Approximate values from a learned model for materials that may not exist (not first-principles results).

Crystal & Space group & Theory & Remark & Result \\
\hline
CaMg14MnO16 & P4/mmm & ML-r²SCAN+U shifted to the HSE06 gap & - & direct-transition absorption coefficient α(589 nm) 0.0 per μm \\
amorphous La54N37Si9 oxide & - & ML-r²SCAN+rVV10 & a learned potential made the glass & average bond length 2.268 angstrom \\
orthorhombic MgSnAsP & I2$_1$2$_1$2$_1$ & ML-r2SCAN & - & hole polaron effective mass 0.356 m0 \\
tetragonal Ag$_5$TeSe$_2$ & I4/mmm & ML-r²SCAN+rVV10 & - & DOS at the Fermi level 0.425 per eV per atom \\